These calculated values have been blurred a little, so none is exact.

Q: What is the approximate r²SCAN+rVV10 with HSE06 band edges Φ_Bp for rhombohedral Al2O3 (01-12) contacted by NiGe (001) (remark: this method failed a lab check: a barrier's change between two metals on one substrate)? A: 4.1 eV.
The short answer is that the approximate PBE0 metastable trap level E_t − E_v (+4/+3) for oxygen-site nitrogen in bixbyite Sc2O3 is about 1.6 eV.
Checked the approximate r²SCAN+rVV10 with HSE06 band edges conduction band offset E_c(MoTe2) − E_c(MoSeTe) for MoTe2 on MoSeTe and got about 0.21 eV.
For reference, the approximate r²SCAN+rVV10 with HSE06 band edges valence band offset E_v(BAs) − E_v(RbHoS2) for BAs (111)B on a RbHoS2 (0001) substrate (remark: 4f levels left out) is 0.12 eV.
For the complex formed by boron-site beryllium and a hydrogen interstitial defect in h-BN, approximate DFT (r2SCAN) gives the metastable trap level E_t − E_v (0/-1) as about 4.55 eV.
Next is a (10-13) grain boundary in Ru, second form, with its tight atom taken out, where approximate DFT (r2SCAN) puts the segregation energy normalised per defect at about -1.42 eV.
Property: change in electron Schottky barrier height; system: the Al_Si impurity at film site 20 in wide sample 3 of the Si/a-Ti0.50Si0.50 interface (local coordination 6 Ti + 4 Si); approximate HSE06 + spin-orbit coupling value: 0.0 eV.
Next is P-3m1 CaMg2Sb2(0001) on Pm-3m TlBr(100), where approximate r²SCAN+rVV10 with HSE06 band edges puts the valence band offset E_v(CaMg2Sb2) − E_v(TlBr) at about 2.01 eV.
[approximate HSE06 (VASP, unrelaxed)] The dopant segregation energy referenced to the bulk for substitutional Sb on Si site 3 of plane 4, with 4 Si nearest neighbors, in sample 4 of an amorphous Ni0.50Si0.50 contact to Si is -1.02 eV.
Checked the approximate r²SCAN+rVV10 with HSE06 band edges valence band offset E_v(BN) − E_v(Ca3WO6) for c-BN (100) on a Ca3WO6 (001) substrate and got about 2.41 eV.
For the complex formed by aluminum-site gallium and aluminum-site silicon in w-AlN, approximate DFT (r2SCAN) gives the metastable trap level E_t − E_v (0/-1) as 4.73 eV.
The approximate HSE06 + spin-orbit coupling number for the change in electron Schottky barrier height of Sb for Si in plane 3 (site 1, with 4 Si as neighbours) at a contact of amorphous Ti0.33Si0.67 on Si, sample 4 is -0.80 eV.
Property: impurity energy on the As sublattice in the first atomic plane of GaAs, referenced to the principal interfacial site; system: substitutional S on the As site at the Al0.5Ga0.5As/GaAs(001) interface (1.56×10¹⁴ atoms/cm²); approximate DFT (r2SCAN) value: 0.1 eV.
The entry for a zirconium monovacancy in zircon (ZrSiO4) (remark: v_Zr(-4) may not be converged) records the approximate hybrid DFT (HSE06) trap level E_t − E_v (-2/-4) as 2.69 eV.
Note on F-43m BeS(100) on Pnnm OsSb2(101): valence band offset E_v(BeS) − E_v(OsSb2) with approximate r²SCAN+rVV10 with HSE06 band edges is about -1.03 eV.
Turning to P on C's site next to interstitial O in 4H-SiC (P63mc) (remark: P_C–O_i(+1) is lower with its parts further apart; at or just beyond a band edge in HSE06), the approximate hybrid DFT (HSE06) trap level E_t − E_v (+3/+1) amounts to about 0.25 eV.
For a system consisting of nitrogen diffusing interstitially in TiO2 (P42/mnm, no. 136, rutile, charge state +3), the approximate hybrid DFT (HSE06) 3D migration barrier is about 1.31 eV.
